Properties predicted by machine learning for real and hypothetical materials.

When Sb(0001) on CaTiO3(100) (orthorhombic perovskite structure) is calculated with ML-r2SCAN+rVV10 with HSE06 band edges, the n-type Schottky barrier height is 0.65 eV. We ran ML-r2SCAN+rVV10 on the (001) surface of S₃Tl₂ (Cc) and found that its surface formation energy is 0.29 J m-2. We ran ML-r2SCAN meta-GGA on ordered GeTa₀.₅Nb₀.₅S₂ (P6̄m2) and found that its estimated electronic band gap is 0.00 eV. We ran ML-r2SCAN meta-GGA on O₆RhSr₂Ta (I4/m) and found that its CBM effective mass is 0.52 m_0. When the (001) surface of GeNi₄P₃Si (Pmmm) is calculated with ML-RPBE, the RPBE-calculated oxygen adsorption energy ΔE_O* is 0.06 eV. We ran ML-r2SCAN meta-GGA on K₄S₉SeSiTh₃ (P1̄) and found that its estimated electronic band gap is 2.69 eV. When the (11-3) surface of La4SiPTe2 (P2/m) is calculated with ML-r2SCAN meta-GGA, the surface formation energy is 0.60 J m-2. When a neutral lithium vacancy defect (VLi) in LiO₃Y₂ (Immm) (Li-rich) is calculated with ML-r2SCAN meta-GGA, the formation energy E_f is 0.86 eV.